Source of all values: a machine-learned model estimating the named method's output, not calculations or measurements. Some random noise has been added.

For a system consisting of a single S interstitial immediately neighbouring the Mn interstitial in rock-salt MgO (remark: all defects neutral), the ML-estimated HSE06 binding energy is 5.7 eV.
Entry for the defect in Si (Fd-3m) made by adding one B atom in an interstitial position to the vacancy-dopant cluster N2V: ML-estimated HSE06 interstitial binding energy (relative to the existing neutral cluster and a distant neutral interstitial, positive if bound) = about 3.0 eV.
What does ML-estimated r2SCAN give for the relaxed separation work of the Al(001)/rutile-type TiO2(110) boundary decorated with O at 1.08 monolayer coverage (remark: not checked against measurements)? 2.5 J/m².
We consider Ru(0001)/Ni2B(101) (CuAl2 structure) with 3.1 Zr atoms per square nanometre between film and substrate (remark: this method has passed no lab check, and failed one on pairs that react), for which the ML-estimated r2SCAN+rVV10 relaxed interfacial work of separation is 4.4 J/m2.
For Sb occupying one C site paired with an interstitial Mo atom at nearest-neighbour distance in diamond, the neutral-state binding energy expected from ML-estimated HSE06 is 0.8 eV.
The predicted pair binding strength (energy by which the neutral pair lies below its separate neutral constituents) for cubic BN with one Ta atom in place of a host B atom sitting right next to a single N interstitial, using ML-estimated HSE06, is 3.8 eV.
